Predictions of a model fitted to DFT for real and hypothetical materials:

## Pd5SnAs (palladium tin arsenide) [P4/mmm, tetragonal]
ML-DFT (r2SCAN) results
interband ε2 (0.5 eV): 40.9